Estimated by a model fitted to DFT

[surrogate r²SCAN+rVV10] P-3m1 Sc2C(0001) grown on P4_2/mnm RuO2(101): separation work = 4.63 J/m^2
[surrogate r²SCAN+rVV10] Fm-3m LiI(100) grown on Fm-3m CaF2(110): separation work = 0.62 J/m^2
[surrogate r²SCAN+rVV10] Cmcm VB(010) on F-43m NbRuSb(110) (remark: this method failed a lab check: work of separation): separation work = 3.95 J/m^2
[surrogate r²SCAN+rVV10] P6_3/mmc Zr(0001) grown on F-43m CuBr(110) (remark: this method failed a lab check: work of separation): separation work = 2.38 J/m^2
[surrogate r²SCAN+rVV10] Cmcm Nb2B3(010) on Cmcm TaB(010): separation work = 7.46 J/m^2
[surrogate r²SCAN+rVV10] P-6m2 NbN(10-10) grown on Pa-3 PdAs2(110): separation work = 1.09 J/m^2
[surrogate r²SCAN+rVV10] Pm-3m LaPb3(111) on Fm-3m Pb(111): separation work = 1.15 J/m^2
[surrogate r²SCAN+rVV10] Pm-3m LaPd3(111) grown on Im-3m Na(100): separation work = 1.18 J/m^2